- Rb3TlCe2Se6 (P42/mmc): ML-r2SCAN + spin-orbit coupling r2SCAN Eg w/ SOC 0.35 eV
- monoclinic Bi2AgSe3Cl (P2_1/m): ML-r2SCAN + spin-orbit coupling r2SCAN Eg w/ SOC 0.45 eV
- Cd4ZnTe5 (R3m): ML-r2SCAN + spin-orbit coupling r2SCAN Eg w/ SOC 0.93 eV
- orthorhombic DyNaF4 (Pnma): ML-r2SCAN + spin-orbit coupling (remark: 4f levels left out) r2SCAN Eg w/ SOC 8.02 eV
- Ca2Pt(CN)4Br2 (C2/c): ML-r2SCAN + spin-orbit coupling r2SCAN Eg w/ SOC 2.33 eV
- triclinic C12H22S2Si2 (P-1): ML-r2SCAN + spin-orbit coupling r2SCAN Eg w/ SOC 3.38 eV
- tetragonal C20H20S4Ge (I-4): ML-r2SCAN + spin-orbit coupling r2SCAN Eg w/ SOC 3.76 eV
- C6H6N9Li3O3 (P-62c): ML-r2SCAN + spin-orbit coupling r2SCAN Eg w/ SOC 4.25 eV